Machine-learning estimates, not calculations

We ran ML-HSE on Cl on N's site next to In on Ga's site in wurtzite GaN (space group P63mc) (remark: shallow levels aren't counted) and found that its (0/2+) thermodynamic transition level below the conduction band edge is 0.31 eV.
When Lu on Hf's site next to a vacancy of Hf in monoclinic HfO2 (space group P21/c) is calculated with ML-predicted HSE (remark: shallow levels aren't counted), the (5−/3−) thermodynamic transition level below the conduction band edge is 3.3 eV.
We ran ML-predicted HSE on the F_{O}–Hf_{Be} pair in wurtzite BeO (remark: shallow levels aren't counted) and found that its (5−/3−) thermodynamic transition level below the conduction band edge is 0.09 eV.
We ran ML-predicted HSE on the Na_{Zr}–Fᵢ pair in ZrHfO₄ (space group Pc) (chemically ordered alloy) (remark: shallow levels aren't counted) and found that its (4−/2−) thermodynamic transition level below the conduction band edge is 3.42 eV.
When a vacancy of O next to interstitial F in monoclinic ZrO2 (space group P21/c) is calculated with ML-estimated HSE (remark: shallow levels aren't counted), the (−/0) thermodynamic transition level below the conduction band edge is 0.83 eV.